A fitted model's guesses:

Compound	Space group	Case	Functional	Remark	Result
Sc$_{10}$NiAu	Cmmm	-	ML-r2SCAN	-	ħω_p 1.79 eV
BaGa12O19	P63/mmc	Ga and Ba on each other's sites, charge: 0	ML-r2SCAN	-	energy cost of swapping two nearby atoms 5.59 eV
Na2Mg(SeO4)2·16H2O	P-1	-	ML-r²SCAN+rVV10	-	estimated E$_{gap}$ 4.75 eV
ReO3-type ScF$_{3}$(100)/stannite-type Ag$_{2}$ZnSnS$_{4}$(110) junction	-	-	ML-r²SCAN+rVV10 with HSE06 band edges	-	VBO (ScF$_{3}$ − Ag$_{2}$ZnSnS$_{4}$) -5.11 eV
CsNaB$_{2}$F$_{8}$	C2/m	-	ML-r2SCAN	-	electron effective mass 0.64 m0
Ge/ZnMgSe (Zn content 81.25%) interface on a (001) Si substrate	-	-	ML-HSE06+SOC	this method failed a lab check	VBO (Ge − Zn$_{0.8125}$Mg$_{0.1875}$Se) 1.67 eV
CaY$_{2}$Co$_{2}$BiAuS$_{8}$	R3	-	ML-r2SCAN	-	valence-band hole effective mass 2.82 m0
1L-WSe$_{2}$ contacted by Mo(100)	-	-	ML-r²SCAN+rVV10 with HSE06 band edges	this method failed a lab check	electron barrier height 0.67 eV